Properties predicted by machine learning for possibly hypothetical materials (not simulated directly):

ordered ZnSnAs1.5P0.5 in C2, no. 5, lithium atom occupying a zinc lattice site by ML-DD-RSH-CAM (remark: further charges may be stable) -> transition level above valence band (0/-1) 0.0 eV
ordered InAs0.875P0.125 in F-43m, no. 216, chromium atom occupying an indium lattice site by ML-hybrid DFT (HSE06) (remark: further charges may be stable) -> transition level above valence band (0/-1) 0.5 eV
Ge2N2S in Cmc2_1, no. 36, nitrogen on the germanium site by ML-hybrid DFT (HSE06) (remark: further charges may be stable) -> transition level above valence band (0/-1) 2.3 eV
Au3O19Ta7 in P6_3/m, no. 176, tantalum vacancy by ML-r2SCAN with HSE06 band edges (remark: further charges may be stable) -> transition level above valence band (0/-1) 0.5 eV
AlTe in P6_3/mmc, no. 194, antimony atom occupying a tellurium lattice site by ML-hybrid DFT (HSE06) (remark: further charges may be stable) -> transition level above valence band (0/-1) 0.2 eV
Na2P2S6 in P2_1/m, no. 11, phosphorus vacancy by ML-r2SCAN with HSE06 band edges (remark: further charges may be stable) -> transition level above valence band (0/-1) 1.7 eV
TlGeS2 in Pnma, N on S's site by ML-hybrid DFT (HSE06) (remark: further charges may be stable) -> transition level above valence band (0/-1) 0.5 eV
AgP2S6Sc in P-31c, no. 163, phosphorus vacancy by ML-r2SCAN+rVV10 with HSE06 band edges (remark: further charges may be stable) -> transition level above valence band (0/-1) 1.6 eV
Fr2S4Si in C2/m, no. 12, tin atom occupying a francium lattice site by ML-r2SCAN+rVV10 with HSE06 band edges (remark: further charges may be stable) -> transition level above valence band (0/-1) 2.0 eV
MgP2 in P43212, O on P's site by ML-hybrid DFT (HSE06) (remark: further charges may be stable) -> transition level above valence band (0/-1) 1.3 eV
Ge2N6Sr5 in C2/c, no. 15, aluminum atom occupying a germanium lattice site by ML-hybrid DFT (HSE06) (remark: further charges may be stable) -> transition level above valence band (0/-1) 0.6 eV
Cu2Ga2SeS3 in C2, N on S's site by ML-DD-RSH-CAM (remark: further charges may be stable) -> transition level above valence band (0/-1) 1.1 eV
GaAl4Sb5 in Imm2, Cr on Ga's site by ML-hybrid DFT (HSE06) (remark: further charges may be stable) -> transition level above valence band (0/-1) 0.5 eV
Mo2RuSe4 in P-1, no. 2, arsenic atom occupying a selenium lattice site by ML-r2SCAN with HSE06 band edges (remark: further charges may be stable) -> transition level above valence band (0/-1) 0.1 eV
CuGeLa3S7 in P6_3, no. 173, promethium atom occupying a copper lattice site by ML-r2SCAN with HSE06 band edges (remark: further charges may be stable; 4f levels left out) -> transition level above valence band (0/-1) 2.4 eV
As4CdGa4S in R3m, no. 160, scandium atom occupying a gallium lattice site by ML-hybrid DFT (HSE06) (remark: further charges may be stable) -> transition level above valence band (0/-1) 1.6 eV
TeZn in Cmce, no. 64, nitrogen atom occupying a tellurium lattice site by ML-r2SCAN+rVV10 with HSE06 band edges (remark: further charges may be stable) -> transition level above valence band (0/-1) 0.1 eV
Ca3HfZr2N6 in C2/m, Li on Ca's site by ML-DD-RSH-CAM (remark: further charges may be stable) -> transition level above valence band (0/-1) 0.0 eV
FKNaO4SrTa in P2_1/c, no. 14, tantalum vacancy by ML-DD-RSH-CAM (remark: further charges may be stable) -> transition level above valence band (0/-1) 3.8 eV
B4K6Mo14O51 in R-3m, no. 166, molybdenum vacancy by ML-r2SCAN with HSE06 band edges (remark: further charges may be stable) -> transition level above valence band (0/-1) 2.4 eV
LaZnPO in P4/nmm, Mg on La's site by ML-r2SCAN with HSE06 band edges (remark: further charges may be stable) -> transition level above valence band (0/-1) 0.0 eV
As2K3La in P-1, no. 2, arsenic interstitial by ML-hybrid DFT (HSE06) (remark: further charges may be stable) -> transition level above valence band (0/-1) 0.7 eV
AlCuP2Se6 in R3, no. 146, arsenic atom occupying a selenium lattice site by ML-hybrid DFT (HSE06) (remark: further charges may be stable) -> transition level above valence band (0/-1) 1.1 eV
ordered CuGaTe1.5Se0.5 in C2, no. 5, gallium vacancy by ML-r2SCAN+rVV10 with HSE06 band edges (remark: further charges may be stable) -> transition level above valence band (0/-1) 0.0 eV